Estimates for ideal, clean interfaces

compound & method & remark & work of separation W_sep [J m⁻²] \\
\hline
Ta2B (101) [I4/mcm] on top of Ta2Se (001) [P4/nmm] & ML-predicted r2SCAN+rVV10 & - & 1.86 \\
P-43m Cu3NbS4(110) on F-43m SiC(110) & ML-predicted r2SCAN+rVV10 & - & 1.44 \\
CuAu3 (100) [Pm-3m] on top of ZnAs2 (100) [P21/c] & ML-predicted r2SCAN+rVV10 & this method failed a lab check: work of separation & 1.57 \\
Ga (010) on Hf-terminated HfB2 (0001) (aluminium diboride structure) & ML-predicted r2SCAN+rVV10 & this method has passed no lab check, and failed one on pairs that react & 3.68 \\
C2/c SrGeO3(10-1) on I-42d SiO2(110) & ML-predicted r2SCAN+rVV10 & - & 1.85 \\
Fe (110) [Im-3m] on top of TaAs2 (10-1) [C2/m] & ML-predicted r2SCAN+rVV10 & - & 2.71 \\
BaAg2 (011) [Imma] on top of Li (100) [Im-3m] & ML-predicted r2SCAN+rVV10 & - & 0.89 \\
SmRh (100) [Pm-3m] on top of ZrO2 (100) [Pca21] & ML-predicted r2SCAN+rVV10 & this method failed a lab check: work of separation & 2.32 \\